Estimates for ideal, clean interfaces

{"compound": "F-43m ScNiBi(100) on Pm-3m SrTiO3(100)", "method": "estimated r²SCAN+rVV10", "separation work [J m⁻²]": 1.63}
{"compound": "cubic YB6(111) on a hexagonal AgCoO2(0001) substrate", "method": "estimated r²SCAN+rVV10", "remark": "this method failed a lab check: work of separation", "separation work [J m⁻²]": 1.96}
{"compound": "CsCl-type YbIn(111) on a CaCu5-type ThIr5(11-21) substrate", "method": "estimated r²SCAN+rVV10", "separation work [J m⁻²]": 3.45}
{"compound": "CsCl-type PrHg(111) on a hexagonal Cd(0001) substrate", "method": "estimated r²SCAN+rVV10", "separation work [J m⁻²]": 1.5}